Machine-learning estimates, not calculations

corundum (Al2O3), nearest-neighbor pair of a lithium atom at an interstitial site and molybdenum on the aluminum site
functional: surrogate HSE06
complex binding energy for total charge -2: 1.8 eV

zinc-blende GaP, S in place of one P atom next to a Ni_i interstitial
functional: ML-predicted HSE06
E_B (neutral): 0.07 eV

zinc-blende InP, nearest-neighbour pair of Mn at an interstitial site and an empty P lattice site
functional: ML-predicted HSE06
energy released by the reaction v_P(-1) + Mn_i(+1) → v_P–Mn_i(0): 1.6 eV

wurtzite GaN, nearest-neighbour configuration of a single Cl interstitial and an extra O atom between lattice sites
functional: ML-estimated HSE06
binding energy for all-neutral constituents: 0.97 eV

4H-SiC [P63mc], Ge on the Si site beside Al substituting for C
functional: estimated HSE06
complex binding energy for total charge -1: -0.02 eV

sinoite (Si2N2O), Ga on Si's site next to Zr on Si's site
functional: ML-estimated HSE06
binding energy of the +1 complex: 0.29 eV

rutile TiO2, nearest-neighbour pair of Nb on the Ti sublattice and the Be_Ti substitutional defect
functional: ML-estimated HSE06
complex binding energy, Be_Ti(-2) + Nb_Ti(+1) → Be_Ti–Nb_Ti(-1): 0.21 eV

wurtzite ZnO, La_Zn-Te_O complex
functional: ML-estimated HSE06
binding energy (positive if they attract) (La_Zn(+1) + Te_O(+2) → La_Zn–Te_O(+3)): -0.45 eV

polar orthorhombic HfO2, Mg on Hf's site next to interstitial Co
functional: ML-predicted HSE06
binding energy for all-neutral constituents: 6.51 eV

β-Ga2O3, vacancy of O next to interstitial Be
functional: surrogate HSE06
complex binding energy, v_O(0) + Be_i(0) → v_O–Be_i(0): 0.51 eV

zinc-blende SiGe, boron replacing a germanium atom next to a Ni_i interstitial, an ordered alloy
functional: ML-estimated HSE06
stabilization energy of the pair in B_Ge(-1) + Ni_i(0) → B_Ge–Ni_i(-1): 0.18 eV

zinc-blende BN, interstitial fluorine beside a Ge_B substitution
functional: estimated HSE06
binding energy (positive if they attract) (Fermi level at mid-gap): 1.27 eV